Estimates for ideal, clean interfaces

surrogate r²SCAN+rVV10 predicts that orthorhombic GeS(100) with a hexagonal ScB2(11-20) overlayer (remark: this method failed a lab check: work of separation) has a separation work of 1.51 J/m2.

surrogate r²SCAN+rVV10 gives ε-GaSe(0001) with an orthorhombic AgCuS(001) overlayer a separation work of 0.24 J/m2.